{"formula": "CaSn2S4", "sg": "Pnma", "xc": "ML-r2SCAN+rVV10", "effective mass (holes) [m_0]": 1.38}
{"formula": "Cd2SnGeP4", "sg": "I-4", "xc": "ML-r2SCAN meta-GGA", "low-frequency dielectric constant": 13.4}
{"formula": "Rb5SnAs3", "sg": "Pnma", "xc": "ML-r2SCAN+rVV10", "electron band mass [m_0]": 0.47}
{"formula": "LuGaO3(10-14) surface", "sg": "R-3c", "xc": "ML-r2SCAN meta-GGA", "ionization potential (IP) [eV]": 6.60}
{"formula": "FrTa(AsO4)2", "sg": "P-1", "xc": "ML-r2SCAN meta-GGA", "remark": "without LO-TO splitting", "highest Γ-point phonon frequency [1/cm]": 1019}
{"formula": "PuNb7Cr14GaCu7", "sg": "P-3m1", "xc": "ML-DFT (PBEsol)", "room-temperature resistivity [micro-ohm cm]": 107}
{"formula": "Ca5Sc", "sg": "P2/m", "xc": "ML-r2SCAN meta-GGA", "formation enthalpy [eV per atom]": 0.09}
{"formula": "Ba8Bi5I", "sg": "I-4", "xc": "ML-r2SCAN+rVV10", "electron band mass [m_0]": 0.39}
{"formula": "CaSc2O4", "sg": "Pnma", "xc": "an ML model of an optimally tuned hybrid with spin-orbit coupling", "predicted energy gap [eV]": 6.11}
{"formula": "D-type Er2Si2O7", "xc": "ML-HSE06 hybrid DFT", "remark": "4f levels left out", "predicted energy gap [eV]": 6.77}
{"formula": "Ba8Bi16O47S", "sg": "Cm", "xc": "ML-HSE06 hybrid DFT", "optical permittivity ε_opt": 3.93}
{"formula": "Ba2Ni4GaV3", "sg": "P-1", "xc": "ML-r2SCAN meta-GGA", "plasma frequency [eV]": 1.68}